# A fitted model's guesses for real and hypothetical materials (not simulated directly)

tetragonal KNa2VS4 (I-42m) was studied in ML-hybrid DFT (HSE06), where its predicted energy gap equals 2.4 eV.